Estimated by a model fitted to DFT

R-3 CaSnO3(01-12)/Pnma CuSbS2(001) interface; ML-predicted r2SCAN+rVV10; work per unit area to separate the interface into two free surfaces: 0.67 J/m2
P6/mmm YbSi2(10-11)/P63/mmc Mg(0001) interface; ML-predicted r2SCAN+rVV10; work per unit area to separate the interface into two free surfaces: 1.32 J/m2
P-3m1 HfTe2(0001)/I4/m Ga2Te5(100) interface; ML-predicted r2SCAN+rVV10 (remark: this method failed a lab check: work of separation); work per unit area to separate the interface into two free surfaces: 0.21 J/m2
R-3m Ti5Al2C3(0001)/Pnma Cr3C(010) interface; ML-predicted r2SCAN+rVV10; work per unit area to separate the interface into two free surfaces: 5.5 J/m2
I4/mcm Co2B(211)/P63/mmc GaS(0001) interface; ML-predicted r2SCAN+rVV10 (remark: this method failed a lab check: work of separation); work per unit area to separate the interface into two free surfaces: 0.49 J/m2
Im-3m Mo(110)/Fd-3m MgSc2S4(110) interface; ML-predicted r2SCAN+rVV10 (remark: this method failed a lab check: work of separation); work per unit area to separate the interface into two free surfaces: 1.82 J/m2
Fm-3m Ag(100)/I-42d ZnSnP2(100) interface; ML-predicted r2SCAN+rVV10 (remark: this method failed a lab check: work of separation); work per unit area to separate the interface into two free surfaces: 1.22 J/m2
R-3c Ga2O3(10-11) on P63mc ZnO(10-10); ML-predicted r2SCAN+rVV10; work per unit area to separate the interface into two free surfaces: 1.78 J/m2